These calculated values have been blurred a little, so none is exact

* polar orthorhombic HfO2, single Ta atom replacing Hf and substitutional Sc on the Hf site on neighbouring sites: approximate HSE06 (remark: some electrons of Sc_Hf–Ta_Hf(-6) may be the host's own; Sc_Hf–Ta_Hf(-6) may not be converged; some electrons of Ta_Hf(-5) may be the host's own; Ta_Hf(-5) may not be converged) binding energy (positive if they attract) (Sc_Hf(-1) + Ta_Hf(-5) → Sc_Hf–Ta_Hf(-6)) -0.88 eV